Estimates, from a fitted model

ML-estimated elastic constant C12 [gigapascals]:
hafnium niobium carbide (Hf₀.₉Nb₀.₁C₀.₉₄) = 112
intermetallic W₀.₀₄Pt₀.₉₆ = 233
Ni0.89Cr0.11 = 143
MgZn3Sb2O9 = 126
intermetallic CoLa₂ = 21.4
Sr₃LiSbO₆ = 60
YbAsS₄ = 11.9
TmIr₂B₂C = 190
K₃Rb₂EuTeI₁₂ = 8.2
TiGeO₄ = 130
CuBa4 = 7.3
Zn0.148Mn0.592Fe0.18Mg0.08Al2O4 = 166
intermetallic Co₀.₀₃Cu₀.₉₇ = 122
gallium(II) bromide (GaBr₂) (space group P4₂/mnm, no. 136) = 9.7
scandium iridium oxide (Sc₂Ir₂O₇) = 163
Ti(TeO₄)₂ = 40.9
intermetallic YbGa₃ = 31.5
La0.85Y0.15Sn3 = 44.3
Rb₂Sr₂TiNiF₁₂ = 31.4
strontium calcium oxide (Sr₀.₂Ca₀.₈O) = 57
CBr = 7.7
potassium iron bromide (K₂FeBr₅) = 12.5
MgS2 = 38.1
MgH₂Br₄ = 14.2